Estimates from a network trained on simulations for known or invented materials:

compound	symmetry	case	theory	remark	result
Eu3Ge5	P-62m, no. 189	(30-32) face	ML-r2SCAN	-	surface formation energy 0.77 J m-2
Ga in Cu at 500 K	-	-	ML-r2SCAN	-	Gibbs free energy of grain boundary segregation -0.23 eV
zinc metaarsenite (ZnAs2O4)	P2_1/c, no. 14	Cl_O center	ML-HSE06	further charges may be stable	(+1/0) CTL above the VBM 3.24 eV
La2Ca3Si3O12	Ia-3d, no. 230	neutral V_La center, La-rich limit	ML-r2SCAN	-	E_form 13.59 eV
crystalline Si3MoC4 on amorphous ZrO2 with 2 O/nm² between them	-	-	ML-r2SCAN	a learned potential made the glass; this method failed a lab check	EWF 3.82 eV
SnGeO	F-43m, no. 216	(111) face	ML-r2SCAN	-	surface formation energy 0.23 J m-2
Im-3m Nb (110) deposited on Fd-3m C (111)	-	-	ML-r2SCAN+rVV10	this method failed a lab check	work of separation W_sep 6.61 J m-2
CaMgIr	P-62m	-	ML-r2SCAN	-	predicted electronic band gap 0.00 eV
amorphous SiO2/HfO2 stack with an oxide layer whose cations are 50% bismuth and 50% titanium	-	-	ML-r2SCAN	a learned potential made the glass; this method failed a lab check; the HfO2 is largely crystalline	threshold voltage shift -0.402 V
Pd3P on O-terminated diamond (001)	-	-	ML-r2SCAN	-	interfacial energy -0.62 J m-2
Al6Mg8Ni3Ca2	R-3m, no. 166	(10-11) face	ML-PBEsol	-	WF 3.45 eV
a-SiAsSbTeSe (atomic ratio Si:As:Sb:Te:Se = 9:36:18:29:8)	-	-	ML-r2SCAN+D3	a learned potential made the glass	ΔEf 0.04 eV/atom
NiZrHf	P-1, no. 2	-	ML-r2SCAN	-	predicted electronic band gap 0.00 eV
Lu on amorphous HfO2	-	-	ML-r2SCAN	a learned potential made the glass	unrelaxed W_sep 4.46 J m-2
I4mm BaSrTi2O6(110) [perovskite (100)] on R3m GeTe(11-20)	-	-	ML-r2SCAN+rVV10 with HSE06 band edges	-	barrier height for holes going from BaSrTi2O6 to GeTe -2.86 eV
1L MoS2/a-Sc2Hf2O7 interface	-	-	ML-r2SCAN with hybrid band edges	a learned potential made the glass; this method failed a lab check	conduction band offset (CBO, Sc2Hf2O7 minus MoS2) 2.57 eV
a-GeSe (atomic ratio Ge:Se = 4:96)	-	-	ML-r2SCAN+rVV10	a learned potential made the glass	mass density 4.18 g/cm³
calcium metaphosphate (CaP2O6)	C2/c, no. 15	neutral V_O center, O-rich limit	ML-r2SCAN	-	E_form 4.09 eV
Ga12CaS19	P6_3/mmc, no. 194	(10-10) face	ML-r2SCAN+rVV10	-	ionization energy 5.85 eV
a-Si–Y–O (19.8 at.% Si, 16.2 at.% Y and 64 at.% O)	-	-	ML-r2SCAN with HSE06's shift	a learned potential made the glass; this method failed a lab check	predicted Eg (Tauc) 6.37 eV
a-Al2O3 covered by SrNb	-	-	ML-r2SCAN	a learned potential made the glass	unrelaxed W_sep 2.36 J m-2
Pt4Bi9CoSc	P6/mmm, no. 191	-	ML-PBEsol	-	room-temperature resistivity 45.9 μΩ cm
Zn2CuNi12V	P4/mmm, no. 123	(001) face	ML-r2SCAN	-	surface formation energy 2.18 J m-2
MnLi10O6	Pc, no. 7	-	ML-r2SCAN+U	-	predicted electronic band gap 3.16 eV
amorphous Al87Hf13 oxide	-	-	ML-r2SCAN+rVV10	a learned potential made the glass	Young's modulus (Y) 161 GPa
RhPdOsIr	P6/mmm, no. 191	-	ML-r2SCAN, quasi-harmonic to first order	-	r²SCAN orientation-averaged coefficient of linear thermal expansion at 300 K 7.7 ppm/K
PtCoFe7Nb3	I4_1/amd, no. 141	(110) face	ML-r2SCAN	-	WF 4.30 eV
Mo3ZrCs2O12	C2/c, no. 15	-	ML-r2SCAN	-	hole effective mass 10.7 m0
interface of Bi0.5Y0.5ScO3 with SrHfO3, strained to Sr0.5Pb0.5SnO3 (001)	-	-	an ML model of a dielectric-dependent hybrid with spin–orbit coupling	this method failed a lab check	barrier height for holes going from Y0.5Bi0.5ScO3 to SrHfO3 1.26 eV
Sn2Zr	P6_222, no. 180	(10-10) face	ML-r2SCAN	-	WF 3.84 eV
Ba0.5Sr0.5ZrO3/SrZrO3 on YInO3(001)	-	-	an ML model of a dielectric-dependent hybrid with spin–orbit coupling	this method failed a lab check	barrier height for electrons going from Ba0.5Sr0.5ZrO3 to SrZrO3 0.32 eV
Bi (0001) on a CdF2 (111) substrate	-	-	ML-r2SCAN+rVV10	this method failed a lab check	work of separation W_sep 0.38 J m-2